Estimated by a model fitted to DFT

Crystal	Theory	Remark	Result
Fm-3m NdTe(100) on P-6m2 NbN(10-10)	ML-r2SCAN+rVV10	-	work of separation (WoS) 1.61 J/m²
Fm-3m Al(111) on P6/mmm ThIr5(0001)	ML-r2SCAN+rVV10	-	work of separation (WoS) 5.53 J/m²
HfO2(110) (polar orthorhombic hafnia structure) covered by CuZn(110)	ML-r2SCAN+rVV10	this method failed a lab check: a work of adhesion's change between two substrates	interfacial cleavage energy 1.34 J/m²
TiB(101) on MoP(10-11)	ML-r2SCAN+rVV10	-	work of separation (WoS) 4.12 J/m²
PbTe(110) on ThNiSn(110)	ML-r2SCAN+rVV10	-	work of separation (WoS) 1.88 J/m²
BiI3(0001) on Cu2HgSiS4(010)	ML-r2SCAN+rVV10	-	work of separation (WoS) 0.23 J/m²
Pm-3m NdZn(110) on Fd-3m LuRh2(100)	ML-r2SCAN+rVV10	-	work of separation (WoS) 3.17 J/m²
ZrO2(111) (baddeleyite structure) covered by K(110)	ML-r2SCAN+rVV10	this method failed a lab check: a work of adhesion's change between two substrates	interfacial cleavage energy 0.56 J/m²
Nb(110) on Zr3O(0001)	ML-r2SCAN+rVV10	-	work of separation (WoS) 4.34 J/m²
Xe(111) on Ca2SnO4(010)	ML-r2SCAN+rVV10	-	work of separation (WoS) 0.24 J/m²
Pnma SrNbO3(010) on R-3m Ba2NF(10-14)	ML-r2SCAN+rVV10	this method failed a lab check: work of separation	work of separation (WoS) 2.79 J/m²
RbNdS2(0001) on Li2Se(111)	ML-r2SCAN+rVV10	-	work of separation (WoS) 0.28 J/m²
BaF2(111) on BeSe(100)	ML-r2SCAN+rVV10	-	work of separation (WoS) 0.89 J/m²
Mo-terminated Mo2B(001) (CuAl2 type) covered by Pt(111)	ML-r2SCAN+rVV10	this method has passed no lab check, and failed one on pairs that react	interfacial cleavage energy 5.8 J/m²
NbSi2(10-10) on Hf(10-10)	ML-r2SCAN+rVV10	-	work of separation (WoS) 4.99 J/m²
V3B2(110) on KMgF3(100)	ML-r2SCAN+rVV10	this method failed a lab check: work of separation	work of separation (WoS) 0.99 J/m²
Cmcm ZrSi2(021) on Fm-3m LiBr(110)	ML-r2SCAN+rVV10	this method failed a lab check: work of separation	work of separation (WoS) 0.3 J/m²
Ir2P(100) on NbBO4(110)	ML-r2SCAN+rVV10	this method failed a lab check: work of separation	work of separation (WoS) 1.66 J/m²
TaB(010) on AlB2-type YSi2(10-10)	ML-r2SCAN+rVV10	-	work of separation (WoS) 4.22 J/m²
CoAl(110) on AgInTe2(110)	ML-r2SCAN+rVV10	this method failed a lab check: work of separation	work of separation (WoS) 1.55 J/m²
BaSe(100) on NdOCl(001)	ML-r2SCAN+rVV10	-	work of separation (WoS) 0.26 J/m²
SrCl2(110) on Lu2Ti2O7(100)	ML-r2SCAN+rVV10	-	work of separation (WoS) 0.9 J/m²
W5Si3(110) on ZnAl2S4(100)	ML-r2SCAN+rVV10	this method failed a lab check: work of separation	work of separation (WoS) 2.24 J/m²
Fd-3m PrMg2(110) on P3121 Te(10-10)	ML-r2SCAN+rVV10	this method failed a lab check: work of separation	work of separation (WoS) 2.52 J/m²